According to ML-r²SCAN+rVV10, K2Zr6P3Te6 (P-31m) has a shear modulus of 28.6 GPa.